Estimated by a model fitted to DFT

LiTaO3, 0 state of the Ge interstitial, rhombohedral
functional: estimated r2SCAN
migration energy: 0.8 eV